Formula  Space group  System  Functional  Formation enthalpy [eV]
Y₇V₈TcO₃₂  I-4  neutral vacancy on the O sublattice, O-rich  ML-r²SCAN  4.22
Fe4Ni15Ge  P4/mmm  neutral Ni vacancy, Ni-rich  ML-PBEsol  1.51
Sr₃Zn  Cmcm  neutral vacancy on the Sr sublattice, Sr-rich  ML-r²SCAN  1.18
Ba5P3  P4  neutral Ba vacancy, Ba-rich  ML-r²SCAN  1.29
Na₂HgSnTe₂Se₂  C2  neutral vacancy on the Na sublattice, Na-rich  ML-r2SCAN+rVV10  2.60
Ba₂SiS₄  P2₁/c  neutral vacancy on the Ba sublattice, Ba-rich  ML-r2SCAN+rVV10  7.59
Y₃Pd₃Zn  Cmcm  neutral vacancy on the Zn sublattice, Zn-rich  ML-r²SCAN  1.39
GaAuCd  Pnma  neutral vacancy on the Ga sublattice, Ga-rich  ML-r²SCAN  0.60
La₅Ir₃  P6₃/mcm  neutral vacancy on the Ir sublattice, Ir-rich  ML-r²SCAN  1.97
CuGa3Sb2Se2  P-1  neutral Ga vacancy, Ga-rich  ML-r²SCAN  1.52
BaZr4Se8  R-3m  neutral Ba vacancy, Ba-rich  ML-r²SCAN  4.17
NbVSe₆  Pm  neutral vacancy on the vanadium sublattice, V-rich  ML-r²SCAN  3.92
CaTi(PO₄)₂  C2/c  neutral vacancy on the P sublattice, P-rich  ML-r²SCAN  11.79
Sr₃MoTe₅  P-1  neutral vacancy on the Te sublattice, Te-rich  ML-r²SCAN  1.85
TiSr  I4/mmm  neutral vacancy on the Ti sublattice, Ti-rich  ML-r²SCAN  1.33
Y₈PTe₄S₃  R-3m  neutral vacancy on the S sublattice, S-rich  ML-r2SCAN+rVV10  5.14
K₂NaAu₄  R-3m  neutral vacancy on the Au sublattice, Au-rich  ML-r²SCAN  0.67
KBaNb₄WO₉  P4mm  neutral vacancy on the O sublattice, O-rich  ML-r²SCAN  5.89
La3Pt2Al9  Immm  neutral La vacancy, La-rich  ML-r²SCAN  3.55
BaSiB₂Te₆  P1  neutral vacancy on the B sublattice, B-rich  ML-r²SCAN  0.83
TaWN  P4/nmm  neutral vacancy on the Ta sublattice, Ta-rich  ML-r²SCAN  2.25
Fr₂NbNiS₄  Fddd  neutral vacancy on the S sublattice, S-rich  ML-r2SCAN+rVV10  3.55
Rb₂PdH₄  P4₂/mnm  neutral vacancy on the Rb sublattice, Rb-rich  ML-r²SCAN  3.20
V₅Pt₂Cu₃In₃Sn₂  P6₃mc  neutral vacancy on the Cu sublattice, Cu-rich  ML-r2SCAN+rVV10  0.85
CsGdMgTe3  Cmcm  neutral Gd vacancy, Gd-rich  ML-r2SCAN+rVV10  6.76
LuMo₃₁C₃₁H  C2/m  neutral vacancy on the H sublattice, H-rich  ML-r²SCAN  0.45
RaIrO3  C2/c  neutral O vacancy, O-rich  ML-r²SCAN  2.69
fersmite (CaNb₂O₆)  -  neutral vacancy on the Ca sublattice, Ca-rich  ML-r²SCAN  11.48
CdBe₃O₄  P-43m  neutral vacancy on the O sublattice, O-rich  ML-r²SCAN  4.64
Sc₃Fe₂Si₃  Cmcm  neutral vacancy on the Si sublattice, Si-rich  ML-r²SCAN  3.16
YMnNi₂  R-3m  neutral vacancy on the Mn sublattice, Mn-rich  ML-r²SCAN  1.50
SrGd₂HfO₆  Cmc2₁  neutral vacancy on the O sublattice, O-rich  ML-r²SCAN  6.65